Predictions of a model fitted to DFT for real and hypothetical materials (not first-principles results).

orthorhombic YRh3O6 [P212121], Y–Rh antisite pair, charge: 0 | ML-r²SCAN | formation energy of a close antisite pair: 2.4 eV
a-Sc0.5Zr0.5O1.5N0.17/4H-SiC insulator-semiconductor interface | ML-r2SCAN with hybrid band edges (remark: a learned potential made the glass; this method failed a lab check) | conduction band offset (insulator relative to the semiconductor): 0.2 eV